formula	symmetry	case	functional	remark	result
Na$_{14}$Cd$_2$O$_9$	P-3	point defect Li$_{\mathrm{Cd}}$	ML-HSE06	further charges may be stable	(0/1-) level relative to the valence band maximum 1.1 eV
La$_7$Te$_{10}$	Cc	(001) facet	ML-r²SCAN	-	E$_{ad}$ of H using r²SCAN -0.5 eV
LuMnO3	Pnma	-	ML-r2SCAN+U	without LO-TO splitting	highest Γ-point phonon frequency 630 cm-1
CaZrV$_2$O$_8$	I-4m2	point defect H$_{\mathrm{i}}$	ML-r2SCAN with HSE06 band edges	further charges may be stable	(1+/0) level relative to the valence band maximum 3.2 eV
Rb$_2$NaIr(CN)$_6$	Fm-3m	-	ML-DD-r2SCANH with spin-orbit coupling	-	predicted band gap 9.1 eV
Hf$_3$GeO$_8$	Immm	point defect N$_{\mathrm{O}}$, in the growth environment that most promotes this defect	ML-r2SCAN with HSE06 band edges	further charges may be stable	ΔH$_f$ (E$_F$ = E$_{VBM}$ + E$_g$/2) 2.2 eV
Sr$_3$Si$_3$Ag$_6$Te$_8$S$_4$	I222	-	ML-r²SCAN	-	G 14 GPa
YScO$_3$(110) covered by fcc Co(111)	-	-	ML-r2SCAN+rVV10 with HSE06 band edges	this method failed a lab check	Schottky barrier height for electrons 2.9 eV
C15H10TlNF4	P21	-	ML-r2SCAN+rVV10	-	formation energy -0.3 eV atom⁻¹
Ag2Mg2GaV3O12	Cc	-	ML-PBEsol	-	formation energy -2.1 eV atom⁻¹
Cs$_2$As$_2$O$_5$	I-4m2	oxygen vacancy hopping, ion charge: -2, path: the easiest	ML-r2SCAN on a learned potential's paths	-	E$_m$ 0.5 eV
Li3CuB3O7	P-1	at 300 K	ML-r²SCAN	-	κ$_{lat}$ without phonon-isotope scattering 5 W/(m K)
KBiS$_2$(10-14) covered by Ti$_2$AlN(0001)	-	-	ML-r2SCAN+rVV10 with HSE06 band edges	this method failed a lab check	Schottky barrier height for electrons -0.1 eV
Ca$_3$AsN	P4/mbm	-	ML-r²SCAN	-	ε$_{inf}$ 7.7
amorphous Al$_2$O$_3$–La$_2$O$_3$ (63 mol% Al$_2$O$_3$, 37 mol% La$_2$O$_3$)	-	-	an ML model of a learned potential	-	mass per unit volume 4.4 g/cm³
ScHfAu$_6$	Pmm2	-	ML-r²SCAN	-	G 46 GPa
Mg$_6$FeZrO$_8$	P4/mmm	-	ML-r2SCAN+U	-	G 111 GPa
amorphous Si28As3Te69	-	-	ML-r2SCAN+rVV10	a learned potential made the glass	formation energy 0.0 eV atom⁻¹
Ti$_4$Ge$_2$Ru$_3$O$_{18}$	C2	-	ML-r²SCAN	-	predicted band gap 0.2 eV
SrCl$_2$(111) grown on CuScO$_2$(10-10)	-	-	ML-r2SCAN+rVV10	this method failed a lab check	work of interfacial separation 0.5 J m⁻²
RhTe$_2$ contact to 1L MoSi$_2$N$_4$	-	-	ML-r2SCAN+rVV10	-	work of separation without relaxation 0.3 J m⁻²
KNaN$_6$	R-3m	-	ML-r2SCAN, quasi-harmonic to first order	-	α$_V$/3 at room temperature (r2SCAN) 39 ppm/°C
Mn$_5$Bi$_4$	I4/m	manganese vacancy hopping, path: the easiest	ML-r2SCAN on a learned potential's paths	-	E$_m$ 0.8 eV
C$_{13}$H$_{20}$O$_5$	P2$_1$	-	ML-r2SCAN+rVV10	-	hole mass 13 m₀
HfFe4P12	Im-3	-	ML-HSE06 + SOC	-	hole mass 0.5 m₀
MgGa2GeN4	I-42m	-	ML-r²SCAN	-	effective mass of electrons 0.22 m₀
InSb$_{0.0625}$P$_{0.9375}$/In$_{0.5}$Ga$_{0.5}$As$_{0.3125}$Sb$_{0.6875}$ on InP$_{0.9375}$Sb$_{0.0625}$(110)	-	-	ML-HSE06 + SOC	this method failed a lab check	conduction-band offset (In$_{0.5}$Ga$_{0.5}$As$_{0.3125}$Sb$_{0.6875}$ minus InP$_{0.9375}$Sb$_{0.0625}$) 0.2 eV
Li$_5$AsO$_5$	C2/m	-	ML-DD-r2SCANH with spin-orbit coupling	-	predicted band gap 6.6 eV
SrF$_2$(111) covered by Ag(100)	-	-	ML-r2SCAN+rVV10 with HSE06 band edges	this method failed a lab check	Schottky barrier height for electrons 3.3 eV
Ba$_2$Ga$_2$SiGeO$_9$	P2$_1$	-	ML-HSE06	-	ε$_{inf}$ 2.9
Ga2CrNbO6	C2/m	-	ML-r2SCAN+U and HSE06	-	ε$_{inf}$ 4.6
AlLa on amorphous ZrO2	-	-	ML-r²SCAN	a learned potential made the glass	ideal work of separation with unrelaxed surfaces 3.1 J m⁻²